To the reader: each result here is what a machine-learned model estimates the named functional would give, not a calculation or measurement. Some random noise has been added.

Next is WS2 (P63/mmc) containing Sr occupying one W site and Al occupying one W site as nearest neighbours, where surrogate HSE06 puts the binding energy (drop in energy from two distant neutral defects to one neutral pair) at 1.1 eV.
If surrogate HSE06 is used for the Na_i defect and a single S interstitial in adjacent positions in the cuprite Cu2O lattice, the resulting pair binding strength (energy by which the neutral pair lies below its separate neutral constituents) is 1.87 eV.
Property: defect-pair binding energy (all species neutral, positive for attraction); system: hexagonal La2O3 with a vacancy on the O sublattice sitting right next to Sb occupying one La site; surrogate HSE06 value: about 1.0 eV.
System: the Hf interstitial and the O interstitial on neighbouring sites in hafnon, HfSiO4; functional: surrogate HSE06; neutral-state binding energy: 6.4 eV.
